Zn2SnSiAs4 (space group I-4), (100) surface by ML-r²SCAN+rVV10 -> surface energy 0.95 J/m²
melt-quenched amorphous Bi2O3-Nb2O5 (37 mol% Nb2O5, balance Bi2O3) by ML-r²SCAN+rVV10 (remark: a learned potential made the glass) -> Young's modulus 55 GPa
Ti3NbAl2C2 (space group P3m1) by ML-r2SCAN meta-GGA -> plasma frequency 3.31 eV
AgMg2GaS4 (space group I-42m), neutral vacancy on the Mg sublattice, in the magnesium-rich limit by ML-r2SCAN meta-GGA -> formation energy 5.86 eV
Sr2MgSe3 (space group P-3m1) by ML-r2SCAN meta-GGA -> static dielectric constant 14.0
BaCuSn2S4 (space group Cmcm), (010) slab by ML-DFT (PBEsol) -> surface energy 0.27 J/m²
AlGaAs (Al fraction 0.125)/InAlAs (In fraction 0.0625) (substrate: GaAs(110)) by ML-HSE06+SOC (remark: this method failed a lab check) -> electron barrier from the first layer into the second 0.02 eV
Ga5As3S3 (space group Pmm2) by ML-r²SCAN and r²SCAN+rVV10 -> static dielectric constant 11.1
Ge (110) covered by Ti2AlC by ML-r²SCAN with HSE06 band edges (remark: this method failed a lab check) -> electron barrier 0.42 eV
Hf2Sn4Ta2O13 (space group Immm) by ML-r2SCAN meta-GGA (remark: without LO-TO splitting) -> highest zone-center phonon 832 cm⁻¹
melt-quenched amorphous Sn0.77Zn0.15In0.08O1.81 by ML-r2SCAN meta-GGA (remark: a learned potential made the glass) -> static dielectric constant 14.8
Ni (111)–1L-PtSe2 interface by ML-r²SCAN+rVV10 with HSE06 band edges (remark: this method failed a lab check) -> electron barrier 1.12 eV
melt-quenched amorphous Hf0.7Sr0.3O0.94N0.51 by ML-r²SCAN+rVV10 (remark: a learned potential made the glass) -> Young's modulus 109 GPa
Pd3Hf/a-HfSiO4 by ML-r2SCAN meta-GGA (remark: a learned potential made the glass) -> unrelaxed work of separation 1.08 J/m²
Nb12PtC8Mg8 (space group R-3m), (0001) slab by ML-r2SCAN meta-GGA -> work function 4.05 eV
Tl4Ru4O13 (space group R-3m) by ML-r2SCAN meta-GGA -> shear modulus 81 GPa
W(110) on La2O3(0001) (A-type sesquioxide structure) by ML-r²SCAN+rVV10 with HSE06 band edges -> electron barrier 1.45 eV
CaBi2O4 (space group C2/c) by ML-r²SCANh (remark: without LO-TO splitting) -> highest zone-center phonon 631 cm⁻¹
CsCu2AgBi4O9 (space group P1), (10-1) slab, from the bulk band edges by ML-r²SCAN+rVV10 -> ionization energy 4.21 eV
TaMoN (001) grown on LaOCl (001) by ML-r²SCAN+rVV10 (remark: this method failed a lab check) -> work of separation 0.53 J/m²
Cd0.0625Mg0.9375S/Si0.0625Ge0.9375 on Si0.75Ge0.25(001) by ML-HSE06+SOC (remark: this method failed a lab check) -> electron barrier from the first layer into the second -0.29 eV
a-Mo65Cr35 by ML-r2SCAN meta-GGA (remark: a learned potential made the glass) -> density 9.01 g/cm³
Mg3U3AlIn (space group P42/mnm) by ML-r²SCAN, quasi-harmonic to first order -> mean linear thermal expansion at 300 K by r2SCAN 13.9 10⁻⁶/K
amorphous Mg0.7Sm0.3O1.15 on 4H-SiC by ML-r²SCAN with hybrid band edges (remark: a learned potential made the glass; this method failed a lab check; 4f levels left out) -> electron barrier -0.10 eV
c-BN (001) covered by Zr3Co by ML-r2SCAN meta-GGA -> interface energy 2.58 J/m²
La2PdAg3 (space group Cm) by ML-r2SCAN meta-GGA -> formation energy -0.43 eV per atom
LaCuOSe (100) deposited on hexagonal MoTe2 (0001) by ML-r²SCAN+rVV10 with HSE06 band edges -> valence offset (film less substrate) 0.50 eV
Mo3Ti/a-HfO2 by ML-r2SCAN meta-GGA (remark: a learned potential made the glass; this method failed a lab check) -> effective work function 3.78 eV
BeTe (space group F-43m), interstitial H atom by an ML model of the study of a defect (r²SCAN+rVV10, against HSE06's band edges) (remark: further charges may be stable) -> defect's formation energy in mid-gap, under the growth that favours it 1.96 eV
SrMnS2 (space group Cmcm), (130) slab, from the bulk band edges by ML-r²SCAN+rVV10 -> ionization energy 4.42 eV
SnGe2O6 (space group Cm), (11-3) slab by ML-r2SCAN meta-GGA -> surface energy 0.91 J/m²
NaSrTaHfO6 (space group F-43m) by ML-r2SCAN meta-GGA -> bulk modulus 179 GPa